Machine-learning estimates, not calculations

Cmcm AgCuS(100) on Fm-3m AgBr(111) by ML-r2SCAN+rVV10 => work of separation 0.55 J/m²
cubic YPt$_3$(110) deposited on antifluorite Ir$_2$P(110) by ML-r2SCAN+rVV10 => work of separation 4.37 J/m²
monoclinic Pt$_3$Si(10$\bar{1}$) deposited on tetragonal Mo$_5$Si$_3$(110) by ML-r2SCAN+rVV10 => work of separation 4.15 J/m²
bcc Na(100) deposited on tetragonal AlInAs$_2$(001) [zincblende (100)] by ML-r2SCAN+rVV10 (remark: this method failed a lab check: work of separation) => work of separation 1.09 J/m²
Pm-3m Ti3AlN(111) on Pmc21 ScAlN2(100) [wurtzite (11-20)] by ML-r2SCAN+rVV10 (remark: this method failed a lab check: work of separation) => work of separation 3.03 J/m²
Pm-3m VIr3(110) on F-43m ThNiSn(110) by ML-r2SCAN+rVV10 (remark: this method failed a lab check: work of separation) => work of separation 4.11 J/m²
orthorhombic NiSi(011) deposited on hcp Lu(10$\bar{1}$1) by ML-r2SCAN+rVV10 => work of separation 3.65 J/m²
P4/mmm TiAl(001) on P21/m TaSe3(001) by ML-r2SCAN+rVV10 => work of separation 3.38 J/m²
P63/m Nb3S4(11-20) on Fm-3m Ni(111) by ML-r2SCAN+rVV10 => work of separation 1.99 J/m²
Im-3m Ta(110) on P-6m2 GaSe(0001) by ML-r2SCAN+rVV10 (remark: this method failed a lab check: work of separation) => work of separation 1.76 J/m²
Pnma ZrPtGe(001) on Pm-3m KZnF3(110) by ML-r2SCAN+rVV10 (remark: this method failed a lab check: work of separation) => work of separation 1.1 J/m²
tetragonal CdZnTe$_2$(001) [zincblende (100)] deposited on cubic SnF$_3$(100) by ML-r2SCAN+rVV10 => work of separation 0.46 J/m²